NpKCs2O5(001) (Immm) by an ML model of the study of adsorption in HSE06 (starting from r²SCAN's structures) => adsorption energy of CO by HSE06 -0.37 eV
MAX-phase InZr2N by ML-LDA => bulk modulus 154 GPa
Ga2TeSe2 (I41md), H at an interstitial site (H_{i}), at the chemical potential limit most favorable to the defect by ML-r²SCAN+rVV10 with HSE06 band edges (remark: further charges may be stable) => formation energy with Fermi level in mid gap 1.75 eV
Mg3HgTe4 (Pmn21), (110) surface, from the bulk band edges by ML-r²SCAN+rVV10 => ionization potential 5.90 eV
MoCr2SiO6 (P1), evaluated at temperature T = 300 K by ML-r²SCAN+U => isotopically pure lattice thermal conductivity 12.0 W/(m K)
Sc2S3O12 (Pbcn), Zr-for-Sc substitution (ZrSc) by ML-DD-RSH-CAM (remark: further charges may be stable) => transition level above valence band (+1/0) 6.86 eV
ZnNb2Y (P4/mmm) by ML-r²SCAN => plasma frequency 4.30 eV
glassy Hf0.55Zr0.2Sr0.14W0.11O1.97 by ML-r²SCAN+rVV10 (remark: a learned potential made the glass) => formation energy -3.47 eV/atom
FeSrO2 (P4/mmm), evaluated at temperature T = 300 K by ML-r²SCAN+U => isotopically pure lattice thermal conductivity 8.1 W/(m K)
CrIn6O12(10-11) (R-3), from the bulk band edges by ML-r²SCAN => ionization potential 7.05 eV
Np2SeO7(110) (Pmn21), from the bulk band edges by ML-r²SCAN+rVV10 => ionization potential 6.75 eV
amorphous Hf41Ti37Ta22 oxide by ML-r²SCAN (remark: a learned potential made the glass) => static dielectric constant 21.9
CsTlCeBr6 (P-31c) by ML-r²SCAN+rVV10 => formation energy -1.66 eV per atom
FeAs2O6 (P-31m) by ML-r²SCAN+U, with HSE06's ε∞ => static dielectric constant 11.0
CuLuO2(10-10) (P63/mmc) by ML-r²SCAN+D4 => ionization potential 4.85 eV
Ca3SiOs3O14 (Aem2) by ML-r²SCAN => mean electron effective mass 6.9 electron masses
Cs2GeTe3O12(11-20) (R-3m) by ML-RPBE => adsorption energy of H by RPBE -1.51 eV
LiSr2AtO6 (C2/m), O migration by the vacancy mechanism, charge: -2, path: the easiest by ML-r²SCAN on a learned potential's paths => migration barrier 0.70 eV
CuMg2Sc(110) (Fm-3m) by ML-RPBE => adsorption energy of CO by RPBE -1.99 eV
Ni5Co6Zr3Ca10 (Cmcm) by ML-HSE => estimated band gap 0.00 eV
ZrLa2SrO6 (P312) by ML-HSE => estimated band gap 5.58 eV
NaTcO(PO4) (I-4) by ML-r²SCAN => mean electron effective mass 2.8 electron masses
amorphous Si92Al4Ti4 oxide by ML-r²SCAN (remark: a learned potential made the glass) => formation energy -2.93 eV/atom
a-Pr2O3/GaSb gate stack by ML-r²SCAN with hybrid band edges (remark: a learned potential made the glass; this method failed a lab check; 4f levels left out) => electron barrier 2.01 eV